Approximate values from a learned model for possibly hypothetical materials (not calculations):

Sn2FeZn (Pnma) was studied in ML-r2SCAN, where its G equals 35.3 GPa.
Within ML-r2SCAN+rVV10, Ba2In3AsWN3 (P21/m) is found to have a G of 23.1 GPa.